Source of all values: a machine-learned model estimating the named method's output, not calculations or measurements. Some random noise has been added.

We consider the niobium-antimony pair (Nb_{B}–Sb_{As}) in cubic BAs (F-43m, No. 216), for which the ML-estimated HSE06 binding energy (positive if they attract) (between neutral defects) is 1.8 eV.
Note that the ML-estimated HSE06 E$_{bind}$ for neutral defects (energy released on pairing) for a Si atom occupying a Ga lattice site neighboring an In atom occupying a Ga lattice site in GaN is 0.9 eV.
Next is P on O's site next to interstitial Pt in MgO (Fm-3m), where ML-estimated HSE06 puts the binding energy for neutral pair from neutral constituents (energy cost of separating the pair) at 5.30 eV.
In the ML-estimated HSE06 description of Hf substituting for Te immediately neighbouring one Hf atom adsorbed on the sheet in 1L MoTe₂, the pair dissociation energy (energy needed to split the neutral pair into isolated neutral defects) is 0.7 eV.
With the ML-estimated HSE06 functional, the association energy (neutral defects, energy released on pairing) for the Cd(In)–O(P) complex in ZB indium phosphide works out to 1.5 eV.
Going by ML-estimated HSE06, the pairing energy (positive means attraction) for neutral pair from neutral constituents for a Ru–Mo defect pair (Ru_B–Mo_i) in hexagonal boron nitride should be 1.7 eV.
Turning to the Cu–Mo complex (Cu(i)–Mo(La)) in rhombohedral LAO (R-3c), the ML-estimated HSE06 complex binding energy (energy released on pairing) for neutral pair from neutral constituents amounts to 3.01 eV.
For reference, the ML-estimated HSE06 E_bind (> 0 is attractive) for neutral defects for the S-Te pair (S_{O}–Te_{O}) in cubic Cu2 O1 (Pn-3m) is -0.5 eV.
Note that the ML-estimated HSE06 association energy (neutral defects, isolated defects minus complex) for the complex formed by rhenium incorporated on the hafnium sublattice and an interstitial niobium atom in m-hafnium(IV) oxide is 4.8 eV.
The ML-estimated HSE06 prediction for the binding energy (positive if they attract) (between neutral defects) of a native W interstitial adjacent to W-site In in 2H-WSe₂ (P6₃/mmc) is about 2.5 eV.
Estimated E_bind (energy cost of separating the pair) for neutral defects for a nearest-neighbor Auᵢ–Liᵢ pair in fluorite calcium fluoride (ML-estimated HSE06): 4.02 eV.
ML-estimated HSE06 predicts the E$_{b}$ (positive means attraction) for neutral pair from neutral constituents for N in an interstitial position complexed with a Br-for-O substitution (N$_{i}$–Br$_{O}$) in α-tin monoxide (P4/nmm) to be 0.8 eV.
ML-estimated HSE06 puts the association energy (neutral defects, > 0 is attractive) for a P atom occupying a Ti lattice site complexed with Pd at an interstitial site (P_Ti–Pdᵢ) in anatase titanium(IV) oxide (#141) at 0.76 eV.
